Surrogate-model predictions for known or invented materials.

Calculations on the Ni (111)–TeO2 (101) interface with ML-r2SCAN+rVV10 (remark: this method failed a lab check) yield an interface separation energy of 1.2 J m-2.